fcc palladium(100)/cuprite cuprous oxide (111) stack; ML-r²SCAN+rVV10; shortest interatomic distance across the interface: 2.1 Å
cubic titanium carbide (100)/trigonal selenium(10-10) stack; ML-r²SCAN+rVV10; shortest interatomic distance across the interface: 2.0 Å
hexagonal tungsten carbide (10-10)/orthorhombic Ag3Sn(001) stack; ML-r²SCAN+rVV10; shortest interatomic distance across the interface: 2.2 Å
trigonal MgAl2C2(10-11)/tetragonal Si3Ge(110) [diamond structure (100)] stack; ML-r²SCAN+rVV10; shortest interatomic distance across the interface: 1.9 Å
fcc gold(100)/tetragonal strontium molybdate (101) stack; ML-r²SCAN+rVV10; shortest interatomic distance across the interface: 2.4 Å
trigonal zirconium diselenide (0001)/cubic lanthanum phosphide (100) stack; ML-r²SCAN+rVV10; shortest interatomic distance across the interface: 3.2 Å
fcc copper(100)/zinc-blende boron antimonide (110) stack; ML-r²SCAN+rVV10; shortest interatomic distance across the interface: 2.1 Å
rhombohedral titanium(III) oxide (0001)/tetragonal niobium phosphide (001) stack; ML-r²SCAN+rVV10; shortest interatomic distance across the interface: 2.3 Å
cubic YPt3(100)/tetragonal zirconia(001) stack; ML-r²SCAN+rVV10; shortest interatomic distance across the interface: 2.2 Å
Fm-3m Li2S(110) on Fm-3m Rh2P(110), fit 2; ML-r²SCAN+rVV10; shortest interatomic distance across the interface: 2.4 Å
orthorhombic potassium peroxide (111)/cubic zirconia(110) stack, lattice match 3; ML-r²SCAN+rVV10; shortest interatomic distance across the interface: 2.1 Å
orthorhombic palladium monogermanide (101)/cubic potassium zinc fluoride (100) stack; ML-r²SCAN+rVV10; shortest interatomic distance across the interface: 2.2 Å